Task: estimate the ML-r2SCAN+rVV10 result for Na2Pt(OH)6 [P-3].
Answer: bulk modulus K 48 GPa

Task: estimate the ML-r2SCAN result for AcPO₄ [P2₁/c] (for T = 300 K).
Answer: lattice contribution to thermal conductivity in the isotopically pure limit 2.7 W/(m K)

Q: What does ML-r2SCAN+rVV10 give for the (011) surface plane of SrLaBi₂S₆ (strontium lanthanum bismuth sulfide) [P2₁/c] (from the bulk band edges)?
A: The VBM depth below vacuum is 4.9 eV.

Q: What does ML-r2SCAN give for the (110) surface plane of Ni-Ir compound Ni₆Ir [P-1]?
A: The surface energy per unit area is 2.4 J/m^2.

Task: estimate the ML-r2SCAN result for a dilute Au dopant in Ir [Im-3m].
Answer: solution energy relative to the elemental solute 1.5 eV

Task: estimate the ML-r2SCAN result for RbLaMo₂S₉O₃ [P4/nnc].
Answer: low-frequency dielectric constant 8

Task: estimate the ML-r2SCAN+U result for SrWF6 [R-3].
Answer: effective mass of electrons 22 m_0

Q: What does ML-r2SCAN give for the (112) surface plane of Sr-Y-Hg compound SrYHg₆ [P4/mmm]?
A: The workfunction is 3.5 eV.

Q: What does ML-r2SCAN with HSE06 band edges give for ZrIr2 on GaP(001) (remark: this method failed a lab check)?
A: The Schottky barrier to the conduction band is 0.9 eV.

Task: estimate the ML-r2SCAN+U result for the (100) surface plane of BiMnYO₅ (bismuth manganese yttrium oxide) [Pbam] (from the bulk band edges).
Answer: VBM depth below vacuum 5.0 eV

Task: estimate the ML-PBEsol result for Y2MnRuC2 [P42/mcm].
Answer: predicted energy band gap 0.0 eV

Q: What does ML-r2SCAN give for Sc₂Al₂Ge₃ (scandium aluminum germanide) [C2/m]?
A: The elastic shear modulus is 48 GPa.

Task: estimate the ML-r2SCAN+rVV10 result for the Pt(111)–GeSe monolayer interface.
Answer: unrelaxed work of separation W_sep 2.2 J/m^2

Q: What does ML-r2SCAN with hybrid band edges give for a Ga₀.₆Zr₀.₄O₁.₇ gate dielectric on Si (remark: a learned potential made the glass; this method failed a lab check)?
A: The conduction band offset (Ga₀.₆Zr₀.₄O₁.₇ relative to Si) is 0.5 eV.

Task: estimate the ML-r2SCAN result for ZrGe₂ on O-terminated diamond(110).
Answer: interfacial energy per unit area (γ_int) -2.8 J/m^2

Q: What does ML-r2SCAN give for Ti3SiHfN [P-3m1]?
A: The predicted energy band gap is 0.0 eV.